formula, symmetry, theory, spin polarization of the density of states at the Fermi level [%]
Cr4CuTe8Zr, F-43m, ML-DFT-r2SCAN, 79